Surrogate-model predictions for known or invented materials (not simulated directly)

At the ML-r²SCAN+rVV10 level, Ag15 Dy1 Nd7 S9 Se8 (P-3m1) shows a permittivity at 633 nm (ε2) of 1.7.
At the ML-r2SCAN meta-GGA level, Pd1 Si3 Y1 (Cmmm) shows a permittivity at 633 nm (ε2) of 18.6.
According to ML-r2SCAN meta-GGA, C1 Ge2 Hf2 N1 Ti2 (P4/nmm) has a permittivity at 633 nm (ε2) of 18.7.
At the ML-r2SCAN meta-GGA level, Ag2 Au3 La5 (P-3c1) shows a permittivity at 633 nm (ε2) of 14.0.
According to ML-r2SCAN meta-GGA, SrGa7Sb2Ge2 (C2/m) has a permittivity at 633 nm (ε2) of 31.1.
At the ML-r2SCAN meta-GGA level, TiMnCo2Fe2Al2 (P4mm) shows a permittivity at 633 nm (ε2) of 24.3.
At the ML-r²SCAN+rVV10 level, Sr2Ir (P-3m1) shows a permittivity at 633 nm (ε2) of 9.4.
At the ML-r²SCAN+rVV10 level, Ca2Au2Sb (Cmmm) shows a permittivity at 633 nm (ε2) of 13.1.
At the ML-r2SCAN meta-GGA level, Ca1 Ga6 Zn2 (P4/mmm) shows a permittivity at 633 nm (ε2) of 34.3.
At the ML-r2SCAN meta-GGA level, MoPtSi (P3212) shows a permittivity at 633 nm (ε2) of 24.4.
According to ML-r2SCAN meta-GGA, Cu1 Ir1 Sn2 (Amm2) has a permittivity at 633 nm (ε2) of 17.9.
At the ML-r2SCAN meta-GGA level, Hg1 Pt4 Sc5 (R-3m) shows a permittivity at 633 nm (ε2) of 6.4.
At the ML-r2SCAN meta-GGA level, Al1 Cu8 Ga1 Pd2 Sc2 (P4/mmm) shows a permittivity at 633 nm (ε2) of 14.3.
According to ML-r2SCAN meta-GGA, Cu1 Ga1 V1 Zn1 (P4mm) has a permittivity at 633 nm (ε2) of 29.1.
At the ML-r2SCAN meta-GGA level, Ag1 Mn2 Pd3 (Cmc21) shows a permittivity at 633 nm (ε2) of 25.6.
According to ML-r2SCAN meta-GGA, Ga12 Pd6 Sr1 (R-3m) has a permittivity at 633 nm (ε2) of 29.8.